Estimates, from a fitted model

Columns: ML-estimated E_g [eV]; ML-estimated static dielectric constant; ML-estimated fusion temperature [K]; ML-estimated indentation hardness [HV]; ML-estimated enthalpy of formation from the elements [eV/atom]
BaLaSi$_{4}$N$_{7}$, 4.6, 14.6, 2216, 1705, -1.46
Ba$_{2}$PdO$_{2}$Br$_{1.6}$Cl$_{0.4}$, 1.5, 10.2, 1315, 284, -2.26
KCl$_{0.4}$I$_{0.6}$, 6.4, 5.0, 938, 9.1, -1.92
K$_{2}$Tb$_{2}$Sb$_{2}$S$_{9}$, 2.0, 14.7, 1070, 171, -1.23
RbTbZnSe3, 2.5, 11.2, 1448, 173, -1.60
La2GeSe4.8Te0.2, 1.5, 17.7, 1483, 292, -1.57
Cu1.68Zn0.32O, 2.0, 8.1, 1344, 286, -0.73
CsLaCdSe$_{3}$, 2.7, 11.3, 1361, 144, -1.59